InOF(011) covered by MgPSe₃(0001) by ML-r2SCAN+rVV10 with HSE06 band edges => VBO (film − the substrate) 1.21 eV
Rb4ZrS4 in P42/nmc by ML-r2SCAN+rVV10 => hole effective mass 6.7 m₀
La(111) on MgF2(110) (rutile structure) by ML-r2SCAN+rVV10 with HSE06 band edges => Schottky barrier height for electrons 1.83 eV
Hg₂Ir₂O₇ in No. 109, (213)-oriented surface by ML-r²SCAN => specific surface energy 1.16 J m⁻²
Tb₂Ti₂O₅S₂ in No. 139, Nb_{Ti} center by ML-r2SCAN with HSE06 band edges (remark: further charges may be stable; 4f levels left out) => (1+/0) thermodynamic transition level above the valence band edge 1.80 eV
V₂Os₇C in No. 150, (101̄0)-oriented surface by ML-r²SCAN => E_vac − EF 4.82 eV
Sb in No. 166, Ti at infinite dilution by ML-r2SCAN+rVV10 => dissolution energy from the elemental solute 0.70 eV
ML HfS₂ in contact with Ca₂N by ML-r2SCAN+rVV10 => Wad (unrelaxed) 2.13 J m⁻²
CuInO₂ in No. 166, Cr_{Cu} center, in the growth environment that most promotes this defect by ML-r2SCAN with HSE06 band edges (remark: further charges may be stable) => defect formation energy at mid-gap 3.39 eV
ZrVGaGe in No. 187 by ML-GGA-PBEsol => B0 137 GPa
Sc₂IrGe₂ in No. 127 by ML-r²SCAN => G-modulus 80 GPa
RbCuBrCl in No. 63 by ML-r2SCAN+rVV10 => conduction-band effective mass 0.36 m₀